Surrogate-model predictions for materials that may not exist (not calculations).

We ran ML-r2SCAN and r2SCAN+rVV10 on KNaCl₄ [P2₁2₁2₁, #19] and found that its electronic permittivity is 2.87.
We ran ML-r2SCAN+rVV10 with HSE06 band edges on a F4̄3m GaAs (110)/P4₂/mnm MgF₂ (100) stack and found that its valence offset (film less substrate) is 6.54 eV.
When the SiGe (Ge content 87.5%)/Al₀.₃₇₅Ga₀.₆₂₅As₀.₇₅P₀.₂₅ heterojunction, (110) orientation, at the in-plane lattice constant of GaAs₀.₅₅P₀.₄₅ is calculated with ML-HSE06 + spin-orbit coupling (remark: this method failed a lab check), the electron barrier from the first layer into the second is 0.21 eV.
When Ti3Cu on amorphous Al2O3 with 7 O/nm² between them is calculated with ML-r2SCAN (remark: a learned potential made the glass; this method failed a lab check), the effective work function is 3.74 eV.
We ran ML-r2SCAN+rVV10 with HSE06 band edges on a Pa3̄ MgTe₂ (110)/R3̄m BaNiF₆ (112̄0) stack and found that its valence offset (film less substrate) is 3.35 eV.
When Ce(Sr) in monoclinic double perovskite Sr₂InNbO₆ is calculated with ML-r2SCAN with HSE06 band edges (remark: further charges may be stable), the transition level above valence band (+1/0) is 4.63 eV.
When MgBe₄Cd₃Te₄S₄ [P6₃, #173] is calculated with ML-DD-RSH-CAM with spin-orbit coupling, the predicted band gap is 3.08 eV.
We ran ML-r2SCAN on Sr15Mg16Si16 [I4mm] and found that its shear modulus is 34.6 GPa.
We ran ML-r2SCANh on MnAlGeO5 [Pnnm] and found that its formation energy is -2.38 eV/atom.
When a dilute Ag solute in Cr [Im-3m] is calculated with ML-r2SCAN, the heat of solution from its element is 1.91 eV.
We ran ML-r2SCAN+rVV10 with HSE06 band edges on a Pnnm RuP₂ (010)/Ibam SiS₂ (010) stack and found that its valence offset (film less substrate) is 1.11 eV.
We ran ML-r2SCAN with hybrid band edges on InAlAs₂ covered by amorphous Mg₀.₇Ga₀.₃O₁.₁₅ (remark: a learned potential made the glass; this method failed a lab check) and found that its electron barrier is 0.75 eV.
We ran ML-DD-r2SCANH with spin-orbit coupling on Cs₇LiSn₄O₁₂ [Cmcm, #63] and found that its predicted band gap is 5.76 eV.
We ran ML-HSE06 + spin-orbit coupling on Al0.8125Ga0.1875As/AlSb on GaP(001) (remark: this method failed a lab check) and found that its electron barrier from the first layer into the second is -0.31 eV.
When the (001) surface of SrB3C2N [Pmma] is calculated with ML-r2SCAN, the surface energy is 0.85 J/m2.
We ran ML-r2SCAN on the P impurity in Cu at T = 900 K and found that its free energy of segregation to grain boundaries is -0.83 eV.